Crystal	Functional	Remark	φ$_{Bn}$ [eV]
P63/mmc Zn(0001) on P-4m2 InGaP2(001) [zincblende (100)], fit 2	ML-r2SCAN+rVV10 with HSE06 band edges	this method failed a lab check	1.06